Values estimated by a neural network (not first-principles results):

When CuReCl4 (space group P63mc, hexagonal) is calculated with ML-r²SCAN+rVV10, the hole mass is 5.7 mₑ.
When C12H22N6O10 (space group P-1, triclinic) is calculated with ML-r²SCAN+rVV10, the hole mass is 13.3 mₑ.
When Ca2Al2SnSi6O18(OH)2·2H2O (space group P21/c) is calculated with ML-DFT-r2SCAN, the hole mass is 9.4 mₑ.
We ran ML-DFT-r2SCAN on Fr4KF5 (space group I4/m, tetragonal) and found that its hole mass is 2.39 mₑ.
We ran ML-r²SCAN+U on VPbSbO6 (space group P42nm, tetragonal) and found that its hole mass is 2.71 mₑ.
When C3H10BF4N (space group P21/m, monoclinic) is calculated with ML-r²SCAN+rVV10, the hole mass is 11.4 mₑ.
When Cs2TlPaF8 (space group I-4m2, tetragonal) is calculated with ML-DFT-r2SCAN, the hole mass is 4.2 mₑ.
When Sr6YAl4BiO15 (space group P-1, triclinic) is calculated with ML-DFT-r2SCAN, the hole mass is 6.7 mₑ.
We ran ML-r²SCAN+rVV10 on AsH18C12Br3O13 (space group R3m, rhombohedral) and found that its hole mass is 8.2 mₑ.
When Sr4PbO5 (space group I4, tetragonal) is calculated with ML-DFT-r2SCAN, the hole mass is 0.99 mₑ.
We ran ML-r²SCAN+rVV10 on TlBaPSe4 (space group P21/m, monoclinic) and found that its hole mass is 0.90 mₑ.
We ran ML-r²SCAN+rVV10 on K6CdBr6Cl2 (space group Fm-3m, cubic) and found that its hole mass is 7.2 mₑ.
When Li2CoO2 (space group I41/acd, tetragonal) is calculated with ML-r²SCAN+U, the hole mass is 6.9 mₑ.
We ran ML-DFT-r2SCAN on RhPSe (space group P213, cubic) and found that its hole mass is 0.39 mₑ.
We ran ML-r²SCAN+rVV10 on B2O2S (space group Immm, orthorhombic) and found that its hole mass is 1.03 mₑ.
When Sr3Y2O6 (space group I4/mmm, tetragonal) is calculated with an ML model of a calculation of effective masses (r²SCAN on HSE06's structure, without spin-orbit coupling), the direction-averaged hole mass is 1.57 mₑ.
When K2GeSeS2 (space group C2/m, monoclinic) is calculated with ML-r²SCAN+rVV10, the hole mass is 1.69 mₑ.
We ran ML-DFT-r2SCAN on KTlSb4P2O16 (space group C2/c, monoclinic) and found that its hole mass is 6.3 mₑ.
When Rb2CePuS4 (space group P2/m, monoclinic) is calculated with ML-r²SCAN+rVV10, the hole mass is 8.0 mₑ.
When TaFeRuAl (space group F-43m, cubic) is calculated with ML-DFT-r2SCAN, the hole mass is 0.43 mₑ.
We ran ML-r²SCAN+rVV10 on ordered Mg0.4Zn0.2Hg0.4Te0.6Se0.4 (space group P-1, triclinic) and found that its hole mass is 0.64 mₑ.
When In6RuO12 (space group R-3, rhombohedral) is calculated with ML-DFT-HSE06, the hole mass is 4.4 mₑ.
When BaZr9TcN15 (space group C2/c, monoclinic) is calculated with ML-r²SCAN, averaged at 300 K, over all directions, the direction-averaged hole mass is 2.44 mₑ.
We ran ML-r²SCAN+rVV10 on Tl3BiI4Br2 (space group P63, hexagonal) and found that its hole mass is 1.17 mₑ.